Estimated by a model fitted to DFT

1. CsN3(112) [I4/mcm] with a TaN(100) [Fm-3m] overlayer: ML-estimated r²SCAN+rVV10 (remark: this method failed a lab check: work of separation) separation work 0.95 J/m2